All values below are estimates from a machine-learned model of what the named method would give, not calculations or measurements. Some random noise has been added.

The predicted film-substrate work of separation (including relaxation, with the impurity remaining on the surface where it is more stable) for an overlayer of Ir(001) on pseudobrookite-type Ta3N5(011) with P at an areal density of 10.7 nm^-2 at the buried interface (remark: not checked against measurements), using surrogate r2SCAN, is 0.50 J/m2.
Entry for the complex formed when Co at an interstitial site joins a single As2V defect in Si: surrogate HSE06 interstitial trapping energy (energy before capture minus energy after, neutral charge states throughout) = 3.1 eV.
Within surrogate HSE06, the interstitial detachment energy (cost of moving the added interstitial far from the cluster, all species neutral) for the complex formed when a single B interstitial joins a vacant site bordered by two Ge in substitutional positions in silicon comes to 7.0 eV.
If you need the work of separation (relaxed, with the impurity staying on whichever surface gives the lower energy) for an overlayer of AgMg(110) on rhombohedral MoB2-type MoB2(10-14) with Cl at 12.8 atoms per nm² at the buried interface (remark: this method has passed no lab check, and failed one on pairs that react), surrogate r2SCAN+rVV10 gives about 0.6 J/m².
The table lists the surrogate r2SCAN work of separation after relaxation for Sn(100) on Ta-ended Ta2N(0001) (ε-Fe2N structure) with H at an areal density of 6.6 nm^-2 between them (remark: not checked against measurements) as 2.0 J/m2.
Result for Au substituting for Ge in the first coordination shell of a single Pd interstitial in germanium (remark: all defects neutral), surrogate HSE06 level, defect-pair binding energy: 0.9 eV.
Surrogate HSE06 predicts the complex binding energy (sum of the two neutral formation energies minus that of the neutral pair) for F on a host lattice site and vanadium on a host lattice site in adjacent positions in the Si lattice to be 2.69 eV.
In the surrogate r2SCAN description of interstitial Ti at the boundary between Si(001) and a film of ScPd2Ga (remark: an idealized interface), the interfacial segregation energy (energy at the preferred interface site, taking the semiconductor interior as zero) is -1.9 eV.
When an interstitial Pd atom bound to a vacancy decorated with three Te on adjacent substitutional sites in Si (Fd-3m) (remark: all defects neutral) is treated with surrogate HSE06, the interstitial trapping energy is about 1.5 eV.
If you need the interfacial segregation energy for the O interstitial at the interface between Pt (fcc) and Si(111) (remark: an idealized interface), surrogate r2SCAN gives -1.10 eV.
The value we adopt for the surrogate HSE06 neutral-pair binding energy of the first-neighbour pair formed by one Li atom in an interstitial position and Zn at an interstitial site in fluorite CeO2 is about 1.1 eV.
Here the work of separation (relaxed, with the impurity staying on whichever surface gives the lower energy) for RhSi(001) (FeSi structure) coated with W(110), with an amount of Al equivalent to 0.42 ML at the boundary (remark: this method has passed no lab check, and failed one on pairs that react) is given by surrogate r2SCAN+rVV10 as 3.5 J/m2.
For a system consisting of the first-neighbour pair formed by one Se atom in place of a host O atom and Na substituting for Hf in monoclinic HfO2 (remark: all defects neutral), the surrogate HSE06 pair binding energy is 2.51 eV.
Based on surrogate r2SCAN, the dopant segregation energy for the Zr_i defect in the interfacial region of Ca/SiGe(001) (remark: an idealized interface) is estimated at about -1.33 eV.
For reference, the surrogate r2SCAN relaxed adhesion energy (work per area to split the interface, minimized over which surface keeps the impurity) for Pd(111) on SiO2(101) (α-cristobalite structure) with N at 2.4 atoms per nm² where the two meet (remark: not checked against measurements) is 0.0 J/m².
For reference, the surrogate r2SCAN segregation energy per atom (most stable interface position minus a position inside the semiconductor) for Au at an interstitial site at the junction of amorphous Y2O3 and Si(001) (remark: an idealized interface; a learned potential made the glass) is about -1.04 eV.
Based on surrogate HSE06, the neutral-state binding energy for the 1NN complex of a single Re atom replacing W with a single Co interstitial in bulk 2H-WS2 is estimated at 1.2 eV.
Within surrogate r2SCAN, the segregation energy (negative when the best interface site is more stable than a site inside the semiconductor) for an extra Co atom between lattice sites at the plane of contact between amorphous ErLaO3 and Si(001) (remark: an idealized interface; a learned potential made the glass) comes to -0.99 eV.
